Neither calculated nor measured, every value below is a machine-learned model's estimate of what the named method would find. Some random noise has been added.

The association energy for neutral defects (energy cost of separating the pair) obtained with ML-predicted HSE06 for a P-for-Si substitution neighboring a H interstitial (P_Si–H_i) in zincblende Si0.5Ge0.5 (F-43m, ordered alloy) is 0.7 eV.
In the case of substitutional F on the Si site next to substitutional La on the Ge site in zinc-blende Si₀.₅Ge₀.₅ (F4̄3m, atomically ordered alloy), the pair binding energy for neutral pair from neutral constituents (positive if bound) from ML-predicted HSE06 is 4.1 eV.
With ML-predicted HSE06, the pairing energy (neutral pair from neutral constituents, energy cost of separating the pair) for Cr on Si's site next to Se on Si's site in diamond cubic Si (Fd-3m) is 2.0 eV.
The ML-predicted HSE06 functional places the total binding energy (energy released on assembling the neutral cluster from isolated neutral defects) for a monovacancy with two Sn and two Zn substituted in its first shell in diamond-cubic Ge (Fd-3m, #227) at 3.2 eV.
In the ML-predicted HSE06 description of substitutional vanadium neighboring substitutional hydrogen in diamond-cubic germanium (Fd-3m), the binding energy E<sub>b</sub> (energy cost of separating the pair) for neutral defects is 1.6 eV.
